# Learned estimates of DFT results for possibly hypothetical materials

- Ca3Y3Al8 (Immm): ML-r2SCAN meta-GGA interband ε2 (1.5 eV) 23.5
- In2IrAg3 (#123): ML-r2SCAN meta-GGA interband ε2 (1.5 eV) 19.0
- La2Ni12P7 (P63/mmc): ML-r2SCAN meta-GGA interband ε2 (1.5 eV) 20.2
- Au6Rh2Zr8BaCs3 (#123): ML-r2SCAN meta-GGA interband ε2 (1.5 eV) 15.9
- AlNiSc (#189): ML-r2SCAN meta-GGA interband ε2 (1.5 eV) 19.2
- Zn6Ti2Y (#191): ML-r2SCAN meta-GGA interband ε2 (1.5 eV) 23.4
- ZnPt2AuY (#108): ML-r2SCAN meta-GGA interband ε2 (1.5 eV) 24.2
- Pd3AgAlY2Ca (#166): ML-r2SCAN meta-GGA interband ε2 (1.5 eV) 13.9
- InZn8Ca2Sr2Ba (#71): ML-r2SCAN meta-GGA interband ε2 (1.5 eV) 23.4
- MgGaSb2 (#63): ML-r²SCAN+rVV10 interband ε2 (1.5 eV) 16.5
- Sc2CuPd9 (#123): ML-r2SCAN meta-GGA interband ε2 (1.5 eV) 17.1
- Pt2TbP (#62): ML-r2SCAN meta-GGA interband ε2 (1.5 eV) 18.0
- Pd2Co3CuSe8 (#160): ML-r2SCAN meta-GGA interband ε2 (1.5 eV) 18.5
- Ba4La2As6Pt3Au (#189): ML-r2SCAN meta-GGA interband ε2 (1.5 eV) 10.8
- Cu17Sc2 (#166): ML-r2SCAN meta-GGA interband ε2 (1.5 eV) 13.8
- YSn3Pd2 (R3m): ML-r2SCAN meta-GGA interband ε2 (1.5 eV) 24.4